monolayer HfS2 on Hf(0001) / ML-r²SCAN+rVV10 with HSE06 band edges (remark: this method failed a lab check) / barrier height ΦBn 0.43 eV
V(100)–1L GaSe interface / ML-r²SCAN+rVV10 with HSE06 band edges (remark: this method failed a lab check) / barrier height ΦBn 1.80 eV
Ti(0001)–1L GaTe interface / ML-r²SCAN+rVV10 with HSE06 band edges (remark: this method failed a lab check) / barrier height ΦBn 0.67 eV
monolayer PdS2 on ZrC(100) / ML-r²SCAN+rVV10 with HSE06 band edges (remark: this method failed a lab check) / barrier height ΦBn 0.53 eV
Pd(100)–1L ZrSe₃ interface / ML-r²SCAN+rVV10 with HSE06 band edges (remark: this method failed a lab check) / barrier height ΦBn 0.33 eV
monolayer HfS2 on As(01-12) / ML-r²SCAN+rVV10 with HSE06 band edges (remark: this method failed a lab check) / barrier height ΦBn 0.25 eV
monolayer antimonene on Zr(0001) / ML-r²SCAN+rVV10 with HSE06 band edges (remark: this method failed a lab check) / barrier height ΦBn 0.86 eV
Rh(110)–1L MoSe₂ interface / ML-r²SCAN+rVV10 with HSE06 band edges (remark: this method failed a lab check) / barrier height ΦBn 0.87 eV
monolayer α-In2Se3 (tetrahedral In down) on Mo(111) / ML-r²SCAN+rVV10 with HSE06 band edges (remark: this method failed a lab check) / barrier height ΦBn 0.39 eV
NbC(100)–1L GaSe interface / ML-r²SCAN+rVV10 with HSE06 band edges (remark: this method failed a lab check) / barrier height ΦBn 0.38 eV
Au(100)–1L ZrS₃ interface / ML-r²SCAN+rVV10 with HSE06 band edges (remark: this method failed a lab check) / barrier height ΦBn 0.17 eV
ZrC(100)–1L MoSi₂N₄ interface / ML-r²SCAN+rVV10 with HSE06 band edges (remark: this method failed a lab check) / barrier height ΦBn 0.18 eV
RhTe₂–1L MoSi₂N₄ interface / ML-r²SCAN+rVV10 with HSE06 band edges (remark: this method failed a lab check) / barrier height ΦBn 1.43 eV
monolayer ZrS3 on Ag(111) / ML-r²SCAN+rVV10 with HSE06 band edges (remark: this method failed a lab check) / barrier height ΦBn 0.04 eV
ZrSiS–1L MoSSe (Se side down) interface / ML-r²SCAN+rVV10 with HSE06 band edges (remark: this method failed a lab check) / barrier height ΦBn 1.25 eV
MoSi₂(110)–1L GeS interface / ML-r²SCAN+rVV10 with HSE06 band edges (remark: this method failed a lab check) / barrier height ΦBn 0.89 eV